Machine-learning estimates, not calculations

cubic BaNbO3(100) with a trigonal Ta2C(01-11) overlayer by surrogate r2SCAN+rVV10 → work of separation W_sep 2.61 J/m²